Machine-learning estimates, not calculations

Task: estimate the ML-r2SCAN+rVV10 result for cubic ThN(100)/pyrochlore Bi2Ir2O7(100).
Answer: interface separation energy 4.29 J/m2

Task: estimate the ML-r2SCAN+rVV10 result for tetragonal AlGaAs2(112) [zincblende (110)]/tetragonal Si3Ge(110) [diamond structure (100)].
Answer: interface separation energy 1.57 J/m2